# Properties predicted by machine learning for materials that may not exist (not calculations)

crystal & space group & method & interband ε2 (2 eV) \\
\hline
Zn$_{2}$Pd$_{4}$AlCa & R$\bar{3}$m, #166 & ML-r2SCAN & 7.7 \\
ThRuC2 & P41 & ML-r2SCAN & 19.4 \\
RbHfAs & P4/nmm, #129 & ML-r2SCAN+rVV10 & 3.02 \\
Hf2Pd4Sc3 & C2/m & ML-r2SCAN & 14.0 \\
Sc$_{10}$Zn$_{7}$Cu$_{2}$Au & I$\bar{4}$3m, #217 & ML-r2SCAN & 14.0 \\
Ta$_{6}$SiSe & Pm$\bar{3}$, #200 & ML-r2SCAN & 28.6 \\
Ba3Zn4Sn4 & Immm & ML-r2SCAN & 22.1 \\
Cu2SnGeP4 & I-4 & ML-r2SCAN & 3.62 \\